# ML estimates for materials that may not exist (not simulated directly)

ML-r²SCAN+rVV10 gives C15H10O2 (P-1, no. 2) an effective hole mass of 7 mₑ. ML-r²SCAN+rVV10 gives Cs5AgCl6 (C2/m) an effective hole mass of 17 mₑ. ML-r²SCAN+rVV10 predicts that C6H4CoN4O2 (P212121, no. 19) has an effective hole mass of 16 mₑ. ML-r²SCAN gives TeP7H21C42O9 (Imm2, no. 44) an effective hole mass of 5 mₑ. ML-r²SCAN predicts that La4Si2O7S3 (I41/amd) has an effective hole mass of 2.4 mₑ. ML-r²SCAN gives Bi2Ba2S5 (P21/m, no. 11) an effective hole mass of 1.1 mₑ. ML-r²SCAN predicts that NpFrGeO5 (C2, no. 5) has an effective hole mass of 14 mₑ. ML-r²SCAN+rVV10 gives C9H14ClBr3Te3 (P21) an effective hole mass of 4 mₑ. ML-r²SCAN predicts that Bi2YKS2O11 (P2, no. 3) has an effective hole mass of 4 mₑ. ML-r²SCAN predicts that CaRbF4 (C2/c, no. 15) has an effective hole mass of 10 mₑ. ML-r²SCAN+rVV10 gives AuNaK4P2 (P63/mmc, no. 194) an effective hole mass of 3 mₑ. ML-r²SCAN+rVV10 predicts that C4H10Br4HfSe2 (P21, no. 4) has an effective hole mass of 5 mₑ. ML-r²SCAN+U gives YbMnO3 (P63cm) an effective hole mass of 7 mₑ. ML-r²SCAN+rVV10 predicts that Cs3HPb4F11 (R-3, no. 148) has an effective hole mass of 4 mₑ. ML-r²SCAN+U predicts that CoVO4·H2O (P-1, no. 2) has an effective hole mass of 5 mₑ. ML-r²SCAN gives NiFr2Sb2O7 (P-42m, no. 111) an effective hole mass of 11 mₑ. ML-r²SCAN gives MoAlScO6 (P-31c, no. 163) an effective hole mass of 2.7 mₑ. ML-r²SCAN predicts that TcCa2NaN4 (Pmn21, no. 31) has an effective hole mass of 6 mₑ. ML-r²SCAN gives MoMg3N4 (Pmn21, no. 31) an effective hole mass of 2.4 mₑ. ML-r²SCAN gives Ga2Pb2S5 (Pbca, no. 61) an effective hole mass of 1.6 mₑ. ML-r²SCAN+rVV10 predicts that TaTl3SeTe3 (R3m, no. 160) has an effective hole mass of 0.6 mₑ. ML-r²SCAN+rVV10 gives NaBr (Fm-3m, no. 225) an effective hole mass of 2.1 mₑ. ML-r²SCAN+rVV10 gives Al2CdSe4 (I-4, no. 82) an effective hole mass of 1.6 mₑ. ML-r²SCAN predicts that CdPd(SO4)2 (C2/m) has an effective hole mass of 4 mₑ.